Estimated by a model fitted to DFT

{"compound": "θ-Al2O3", "space_group": "C2/m", "system": "nearest-neighbor pair of Mg replacing an Al atom and substitutional Mg on the Al sublattice", "method": "ML-predicted HSE06", "remark": "shallow levels aren't counted", "-1/-2 level below the conduction band minimum [eV]": 5.23}
{"compound": "polar orthorhombic HfO2", "system": "P_O substitutional defect immediately neighbouring the Fe_Hf substitutional defect", "method": "ML-HSE06", "remark": "shallow levels aren't counted", "E_C − ε(-1/-2) [eV]": 2.89}
{"compound": "β-Ga2O3", "system": "Sn_Ga-Mn_i complex", "method": "surrogate HSE06", "remark": "shallow levels aren't counted", "E_C − ε(+3/+2) [eV]": 2}
{"compound": "HfZrO4", "space_group": "Pc", "system": "P occupying one Zr site with the Hf monovacancy as its nearest neighbour, an ordered alloy", "method": "ML-predicted HSE06", "remark": "shallow levels aren't counted", "ε(-3/-5) measured down from the conduction band edge [eV]": 0.54}
{"compound": "4H-SiC", "space_group": "P63mc", "system": "interstitial O atom next to a single Co interstitial", "method": "ML-estimated HSE06", "remark": "shallow levels aren't counted", "energy of the +1/-1 transition below the conduction band bottom [eV]": 0.97}
{"compound": "zinc-blende AlAs", "system": "F_As-F_i pair", "method": "ML-HSE06", "remark": "shallow levels aren't counted", "E_C − ε(+1/-1) [eV]": 0.48}